Task: estimate the ML-r2SCAN+rVV10 result for MnPt(001) [P4/mmm] grown on C(0001) [P6<sub>3</sub>/mmc] (remark: this method failed a lab check).
Answer: ideal work of separation 0.69 J m-2